Surrogate-model predictions

compound, symmetry, case, theory, result
ZnTe, -, "Re(Zn) diffusing via V(Zn) with charge -1, zinc-blende", ML-predicted r2SCAN, kinetic barrier to long-range diffusion 1.72 eV
SiC, P63mc, "Bi_C-V_C pair carrying total charge -2, 4H", estimated r2SCAN, migration barrier 4.08 eV